# Output of a DFT surrogate for real and hypothetical materials (not simulated directly)

When the (121) surface plane of Ca18S14Se3Te (Imm2) (from the bulk band edges) is calculated with ML-r²SCAN+rVV10, the VBM depth below vacuum is 4.70 eV.
We ran ML-r²SCAN+rVV10 on the (010) surface plane of Al4MgP6Si (P2_1) (from the bulk band edges) and found that its VBM depth below vacuum is 5.82 eV.
We ran ML-HSE06 on the (110) surface plane of HfMgO3 (C2/c) (from the bulk band edges) and found that its VBM depth below vacuum is 7.97 eV.
When the (110) surface plane of ordered Mg0.2Cd0.8S (I-4) (from the bulk band edges) is calculated with ML-r²SCAN+rVV10, the VBM depth below vacuum is 6.47 eV.
We ran ML-r²SCAN+U on the (201) surface plane of Nb3O10V (C2/c) (from the bulk band edges) and found that its VBM depth below vacuum is 8.28 eV.
When the (2-21) surface plane of CdNi9O10 (P-1) (from the bulk band edges) is calculated with ML-r²SCAN+U, the VBM depth below vacuum is 4.91 eV.
We ran ML-HSE06 on the (0001) surface plane of ordered Ga0.5Al0.5As (R3m) (from the bulk band edges) and found that its VBM depth below vacuum is 5.30 eV.
We ran ML-HSE06 on the (010) surface of BaMg2(GaO3)2 (P-1) (from the bulk band edges) and found that its VBM depth below vacuum is 6.74 eV.
We ran ML-HSE06 on the (11-20) surface of Rb3AcV2O8 (P-3m1) (from the bulk band edges) and found that its VBM depth below vacuum is 7.19 eV.
When the (1-11) surface plane of Cd6MnTe10Zn3 (P-1) (from the bulk band edges) is calculated with ML-r²SCAN+rVV10, the VBM depth below vacuum is 5.48 eV.
When the (010) surface of Zn2MnO3(PO4) (Cm) (from the bulk band edges) is calculated with ML-r2SCAN, the VBM depth below vacuum is 6.95 eV.
When the (10-10) surface plane of KNbS2 (P6_3/mmc) (from the bulk band edges) is calculated with ML-r2SCAN, the VBM depth below vacuum is 2.88 eV.